{"compound": "Y6Ge2As3Te", "space_group": "C2/m, #12", "method": "ML-r²SCAN+rVV10", "volume-normalized absorption cross section of a small nanosphere in water (700–1350 nm) [μm²/μm³]": 9}
{"compound": "Nb2V3CrRu2Rh2", "space_group": "P63/mmc, #194", "method": "ML-r²SCAN", "volume-normalized absorption cross section of a small nanosphere in water (700–1350 nm) [μm²/μm³]": 2.8}
{"compound": "Al3Mg3Au2In", "space_group": "P-62m, #189", "method": "ML-r²SCAN", "volume-normalized absorption cross section of a small nanosphere in water (700–1350 nm) [μm²/μm³]": 3.0}
{"compound": "MoFe3B4", "space_group": "Pmmn, #59", "method": "ML-r²SCAN", "volume-normalized absorption cross section of a small nanosphere in water (700–1350 nm) [μm²/μm³]": 4.2}
{"compound": "Sc3MgRu", "space_group": "C2/m", "method": "ML-r²SCAN", "volume-normalized absorption cross section of a small nanosphere in water (700–1350 nm) [μm²/μm³]": 5.6}
{"compound": "ZrRh5Pd4", "space_group": "P4/mmm, #123", "method": "ML-r²SCAN", "volume-normalized absorption cross section of a small nanosphere in water (700–1350 nm) [μm²/μm³]": 2.6}
{"compound": "TiAsS3", "space_group": "P21/m", "method": "ML-r²SCAN", "volume-normalized absorption cross section of a small nanosphere in water (700–1350 nm) [μm²/μm³]": 4.8}
{"compound": "Pa3Sn3Te4S4", "space_group": "C2/m, #12", "method": "ML-r²SCAN+rVV10", "volume-normalized absorption cross section of a small nanosphere in water (700–1350 nm) [μm²/μm³]": 2.4}
{"compound": "SrCaIr2N2", "space_group": "P-4m2", "method": "ML-r²SCAN", "volume-normalized absorption cross section of a small nanosphere in water (700–1350 nm) [μm²/μm³]": 5.3}
{"compound": "Pd5Al3", "space_group": "R-3m, #166", "method": "ML-r²SCAN", "volume-normalized absorption cross section of a small nanosphere in water (700–1350 nm) [μm²/μm³]": 4.5}
{"compound": "Sc7Al3Ni15Ge8", "space_group": "P6/mmm", "method": "ML-r²SCAN", "volume-normalized absorption cross section of a small nanosphere in water (700–1350 nm) [μm²/μm³]": 5.2}
{"compound": "WBe22", "space_group": "Fd-3m, #227", "method": "ML-r²SCAN", "volume-normalized absorption cross section of a small nanosphere in water (700–1350 nm) [μm²/μm³]": 4.7}